Machine-learning estimates for possibly hypothetical materials (not first-principles results).

Ba3CuTi2O8 (C2/m), (100) surface
functional: ML-r2SCAN
surface energy per unit area: 0.82 J m-2

amorphous Nb2Sn2O9 on GaN
functional: ML-r²SCAN with hybrid band edges
remark: a learned potential made the glass; this method failed a lab check
conduction band discontinuity (barrier for electrons): 0.25 eV

K0.5Ag0.5TaO3/Ba0.5Ca0.5HfO3 on SrZrO3(001)
functional: an ML model of a dielectric-dependent hybrid with spin–orbit coupling
remark: this method failed a lab check
VBO (K₀.₅Ag₀.₅TaO₃ − Ba₀.₅Ca₀.₅HfO₃): 0.66 eV

V₂Na₄O₇(001) surface (P2₁2₁2₁)
functional: ML-r2SCAN
surface energy per unit area: 0.44 J m-2

Ca₃SrGe₂ (Pmc2₁), Na_{Ca}
functional: ML-r²SCAN with HSE06 band edges
remark: further charges may be stable
(-/0) acceptor level above the valence band: 0.00 eV

BaNiCuGa (R3m)
functional: ML-r2SCAN
bulk modulus: 62 GPa

Ir₃Ca₂O₈ (C2/m), neutral V_{O}, in the oxygen-rich limit
functional: ML-r2SCAN
formation enthalpy: 3.16 eV

I4/mcm Zr2Ni(101) on Pa-3 ZnSe2(100)
functional: ML-r²SCAN+rVV10
remark: this method failed a lab check
W_sep: 4.02 J m-2

amorphous germanium-silicon-antimony-selenium (23 at.% Ge, 15 at.% Si, 4 at.% Sb and 58 at.% Se)
functional: ML-r2SCAN
remark: a learned potential made the glass
low-frequency dielectric constant: 11.9

CdBe13S15 (P3m1)
functional: ML-r2SCAN
predicted bandgap: 0.94 eV

MnFeRu4SnSb (P4/mmm)
functional: ML-r2SCAN
room-temperature resistivity: 20.7 μΩ-cm

CuZn(110) contact to single-layer MoTe₂
functional: ML-r²SCAN+rVV10 with HSE06 band edges
remark: this method failed a lab check
Ec − EF at the interface: 0.49 eV

Sn₂Ni₂Mg(112̄0) surface (P3̄m1)
functional: ML-RPBE
hydrogen adsorption energy calculated with the RPBE functional: -0.27 eV

La0.5Bi0.5ScO3/LaAl0.5In0.5O3 on K0.5Ag0.5Ta0.25Nb0.75O3(001)
functional: an ML model of a dielectric-dependent hybrid with spin–orbit coupling
remark: this method failed a lab check
VBO (La₀.₅Bi₀.₅ScO₃ − LaAl₀.₅In₀.₅O₃): 0.95 eV

C12H9BrAs2 (P-1)
functional: ML-r²SCAN+rVV10
mh*: 6.0 m₀

TiAl₂/BAs(001) interface
functional: ML-r²SCAN with HSE06 band edges
remark: this method failed a lab check
Ec − EF at the interface: 1.02 eV

Rh/BeTe(001) interface
functional: ML-r2SCAN
specific interfacial energy: 0.48 J m-2

RbVO₉S₂ (P2₁2₁2₁), neutral v_{O}, in the oxygen-rich limit
functional: ML-HSE06
formation enthalpy: 1.08 eV

GdCsO₂ (R3̄m)
functional: ML-r2SCAN
remark: without LO-TO splitting
highest-frequency Γ mode without LO–TO splitting: 451 cm^-1

Rh₄NiCa₂Ge₃ (P4̄m2)
functional: ML-r2SCAN
shear modulus: 43.7 GPa

Nb (Im-3m), dilute Al solute
functional: ML-r2SCAN
enthalpy of solution from the pure element: -0.75 eV

C₁₃H₁₁Cl₂NO (P1̄)
functional: ML-r²SCAN+rVV10
mh*: 8.4 m₀

LaSc₆O₂N₃ (C2/m)
functional: ML-r2SCAN
E_form: -2.10 eV per atom

Ni₆Al₂Ca₂O (R3̄m)
functional: ML-r2SCAN
E_form: -0.69 eV per atom